Surrogate-model predictions

Migration of the F_Si–V_Si pair in NiSi in Pnma, orthorhombic (orthorhombic) was studied in ML-predicted r2SCAN, where its migration barrier equals 1.54 eV.
C on P's site next to C on P's site in zinc-blende GaP in F-43m was studied in surrogate HSE06, where its complex binding energy (C_P (q = -1) + C_P (q = -1) + 3 h⁺ -> (C_P-C_P) (q = +1), energy cost of separating the pair) equals 0.97 eV.
An oxygen atom occupying a nitrogen lattice site next to a vanadium interstitial defect in wurtzite AlN was studied in ML-HSE06, where its complex binding energy (O_N (q = -1) + vanadiumᵢ (q = -1) -> (O_N-vanadiumᵢ) (q = -2), energy cost of separating the pair) equals 1.14 eV.
A nitrogen atom occupying an oxygen lattice site next to a manganese interstitial defect in MgO in Fm3̄m, cubic was studied in ML-predicted HSE06 (remark: shallow levels aren't counted), where its (0/−) charge transition level above the VBM equals 5.49 eV.
Within ML-predicted HSE06, P on Si's site next to interstitial Co in 4H-SiC in P63mc (remark: shallow levels aren't counted) is found to have a (2+/+) charge transition level above the VBM of 1.8 eV.
Within surrogate r2SCAN, diffusion of interstitial sulfur in LiTaO₃ in R3c, rhombohedral (rhombohedral, charge state 0) is found to have a migration barrier of 0.72 eV.
Within ML-predicted r2SCAN, diffusion of interstitial arsenic in SiO₂ in P3₂21, trigonal (α-quartz, charge state 0) is found to have a migration barrier of 0.83 eV.
An aluminum atom occupying an indium lattice site next to a beryllium atom occupying an indium lattice site in bixbyite In₂O₃ was studied in ML-HSE06, where its complex binding energy (Fermi level at the conduction band minimum, energy cost of separating the pair) equals -0.04 eV.
A germanium atom occupying a molybdenum lattice site next to sulfur on the molybdenum site in molybdenite (MoS₂) in P6₃/mmc, hexagonal was studied in ML-estimated HSE06, where its complex binding energy (Ge_Mo (q = 0) + S_Mo (q = 0) -> (Ge_Mo-S_Mo) (q = 0), energy cost of separating the pair) equals 0.21 eV.
Within ML-predicted HSE06, a substitutional aluminum dopant next to a lithium interstitial defect in C in Fd3̄m, cubic is found to have a complex binding energy (Al_C (q = 0) + Liᵢ (q = +1) -> (Al_C-Liᵢ) (q = +1), energy cost of separating the pair) of 1.33 eV.
Within estimated HSE06, a lithium interstitial defect next to a manganese interstitial defect in c-Si is found to have a complex binding energy (neutral defects, energy cost of separating the pair) of 0.49 eV.
Ca on Hf's site next to Te on O's site in monoclinic HfO2 in P21/c was studied in ML-HSE06, where its complex binding energy (Ca_Hf (q = -2) + Te_O (q = +2) -> (Ca_Hf-Te_O) (q = 0), energy cost of separating the pair) equals 1.89 eV.